Pb(001) on CaF2(111) (fluorite structure) | ML-r2SCAN+rVV10 with HSE06 band edges | Schottky barrier to the conduction band: 3.69 eV
a-Si0.74B0.21Mg0.05O1.845 | ML-r2SCAN+rVV10 (remark: a learned potential made the glass) | gravimetric density: 2.16 g cm⁻³